ML estimates (not first-principles results):

With ML-r²SCAN+rVV10, we obtain for Ti2AlN(0001)/TiAl(101) a work function difference (Ti2AlN minus TiAl) of 0.46 eV.
Calculations on RuO2(110)/Hf5Ge3(10-10) with ML-r²SCAN+rVV10 yield a work function difference (RuO2 minus Hf5Ge3) of 1.84 eV.